Machine-learning estimates, not calculations

ML-estimated r²SCAN+rVV10 predicts that orthorhombic Cd2GeAs4(001) with an orthorhombic Ag2BaSnSe4(001) overlayer has a work of separation (WoS) of 0.55 J/m^2.

ML-estimated r²SCAN+rVV10 predicts that tetragonal CaO2(001) with an orthorhombic NiGe(101) overlayer (remark: this method failed a lab check: work of separation) has a work of separation (WoS) of 2.67 J/m^2.

ML-estimated r²SCAN+rVV10 gives δ-NbN(100) with an orthorhombic MoP2(021) overlayer a work of separation (WoS) of 1.88 J/m^2.

ML-estimated r²SCAN+rVV10 predicts that Cmcm CaAg(010) on F-43m TbNiSb(110) (remark: this method failed a lab check: work of separation) has a work of separation (WoS) of 1.55 J/m^2.

ML-estimated r²SCAN+rVV10 gives P63/mmc La(0001) on I4/mmm TiAl3(101) a work of separation (WoS) of 2.67 J/m^2.

ML-estimated r²SCAN+rVV10 predicts that tetragonal YSi2(001) with a cubic BaNbO3(100) overlayer has a work of separation (WoS) of 2.04 J/m^2.

ML-estimated r²SCAN+rVV10 gives cubic V3Si(100) with a cubic LuRh2(100) overlayer a work of separation (WoS) of 4.8 J/m^2.

ML-estimated r²SCAN+rVV10 predicts that the NiSi(210)–Ni(111) interface (remark: this method has passed no lab check, and failed one on pairs that react) has an interfacial cleavage energy of 3.79 J/m^2.

ML-estimated r²SCAN+rVV10 gives I4/mmm TiH2(101) on P63/mmc Zr(10-10) a work of separation (WoS) of 3.01 J/m^2.

ML-estimated r²SCAN+rVV10 predicts that antifluorite Mg2Si(111) with an AlB2-type YbSi2(10-11) overlayer (remark: this method failed a lab check: work of separation) has a work of separation (WoS) of 0.87 J/m^2.

ML-estimated r²SCAN+rVV10 predicts that bcc Ta(110) with a tetragonal W5Si3(110) overlayer has a work of separation (WoS) of 5.01 J/m^2.

ML-estimated r²SCAN+rVV10 gives monoclinic TaTe2(20-1) with a tetragonal Pt3Ge(101) overlayer a work of separation (WoS) of 1.15 J/m^2.